ML estimates for possibly hypothetical materials (not calculations).

[ML-r2SCAN] Zn2PtS4 (space group P21/m), (001) surface: ionization energy = 5.77 eV
[ML-HSE06] C2H3RhI6O2 (space group P21/c): predicted bandgap energy = 1.78 eV
[ML-r2SCAN+rVV10] BaScInTe4 (space group I-4): effective mass of a hole (m*h) = 0.90 m₀
[ML-r2SCAN] Bi2LuRhO6 (space group P2_1/c): conduction-band effective mass = 0.85 m₀
[ML-r2SCAN+rVV10 with HSE06 band edges] Rh(001) coating on Li2O(110): electron injection barrier = 3.74 eV
[ML-HSE06 + SOC] In0.3125Ga0.6875As0.375Sb0.625/In0.75Al0.125Ga0.125As0.8125Sb0.1875 on Zn0.25Cd0.75Se(001) (remark: this method failed a lab check): conduction band offset of In0.75Al0.125Ga0.125As0.8125Sb0.1875 with respect to In0.3125Ga0.6875As0.375Sb0.625 = -0.32 eV
[ML-r2SCAN+rVV10] amorphous Hf94Sr6 oxide (remark: a learned potential made the glass): E = 143 GPa
[ML-r2SCAN+rVV10] rhombohedral TlBiS2(10-14)/tetragonal InGaAs2(112) [zincblende (110)] interface, coincidence cell 4 (remark: this method failed a lab check): work of separation W_sep = 0.65 J/m2
[ML-r2SCAN+rVV10] amorphous B54Si46 oxynitride with 22% N (remark: a learned potential made the glass): E = 61 GPa
[ML-r2SCAN+rVV10 with HSE06 band edges] cubic BaO(100) deposited on zinc-blende AlSb(110): valence band offset of BaO with respect to AlSb = -1.87 eV
[ML-r2SCAN] ZrTiV7B6W6 (space group Pnnm): K0 = 271 GPa
[ML-r2SCAN] Ni4Ge2Pt (space group Cmmm): plasma frequency = 3.72 eV
[ML-r2SCAN+rVV10] TaN(110)–1L phosphorene interface: unrelaxed work of separation W_sep = 3.22 J/m2
[ML-r2SCAN] Y5CuZn6 (space group Cmmm): plasma frequency = 3.51 eV
[ML-r2SCAN with HSE06 band edges] monoclinic double perovskite Sr2InNbO6, substitutional Mg impurity at the In site (Mg_In) (remark: further charges may be stable): acceptor ionization energy (0/−) = 0.93 eV
[ML-r2SCAN+rVV10 with HSE06 band edges] Be(0001) coating on CaO(001): electron injection barrier = 3.66 eV
[ML-r2SCAN+rVV10] C6Cl6N4S4 (space group C2/c): shear modulus G = 6.1 GPa
[ML-r2SCAN] Ru4Sb3 (space group C2/m): plasma frequency = 2.62 eV
[ML-DD-RSH-CAM] Ag2MgSnS4 (space group I-4), substitutional Al impurity at the Sn site (Al_Sn) (remark: further charges may be stable): acceptor ionization energy (0/−) = 0.49 eV
[ML-r2SCAN] ReAg3 (space group P6_3/mmc): predicted bandgap energy = 0.00 eV
[ML-r2SCAN] Sr2BiTlSe5 (space group Cmc2_1): high-frequency dielectric constant = 8.8
[ML-r2SCAN+rVV10] amorphous Ge6Ag41Te53 (remark: a learned potential made the glass): formation energy relative to the pure elements = 0.00 eV atom⁻¹
[ML-HSE06] In3Pb6AuI3Br15 (space group Cm): predicted bandgap energy = 2.52 eV
[an ML model of a dielectric-dependent hybrid + SOC] KTaO3/BiGaO3 on SrTiO3(001) (remark: this method failed a lab check): conduction band offset of BiGaO3 with respect to KTaO3 = 0.41 eV